Formula, Symmetry, System, Method, Remark, Result
CuH4K2, No. 136, -, ML-DFT-r2SCAN, -, vibrational free energy (50 K) 111.6 meV/atom
Ag2BInS4, No. 82, Sn_{In}, ML-DFT-HSE06, further charges may be stable, transition level below conduction band (0/-1) 0.46 eV
In0.75Ga0.25As0.1875P0.8125/In0.4375Al0.5625As (substrate: InP(001)), -, -, ML-HSE06 + spin-orbit coupling, -, estimated second layer's gap 1.53 eV
AgLaTeS, P63mc, -, ML-r2SCAN+rVV10 shifted to the HSE06 gap, -, direct absorption at 589 nm 0.0 per μm
Ca5Sc3, No. 25, -, ML-DFT-r2SCAN, -, states at Fermi level 0.80 per eV per atom
CrS6Ti3, No. 148, -, ML-DFT-r2SCAN, -, largest atomic moment 3.15 μB
ScAl6Ge6N11, R-3c, -, ML-r2SCAN + spin-orbit coupling, -, conduction spin splitting 0.0 meV
CaIr2Sc3, No. 123, -, ML-DFT-r2SCAN, -, interband ε2 (2 eV) 11.5
Li2MgO4Si, No. 152, -, ML-DFT-r2SCAN, -, elastic constant (C11) 165 GPa
Na2O6VZn, No. 1, -, ML-r2SCAN+U, -, zero point energy 64.2 meV/atom
VP on top of diamond(001), -, -, ML-r2SCAN with HSE06 band edges, this method failed a lab check, hole barrier 1.25 eV
Al2Cu3U, No. 123, -, ML-DFT-r2SCAN, -, lowest plasmon 15.0 eV